These calculated values have been blurred a little, so none is exact

compound	space group	case	theory	remark	defect-pair binding energy for S_Si(+1) + C_i(0) → S_Si–C_i(+1) [eV]
diamond cubic Si	Fd-3m	nearest-neighbour pair of an interstitial C atom and S on the Si sublattice	approximate HSE06	S_Si–C_i can rearrange into a lower defect	1.77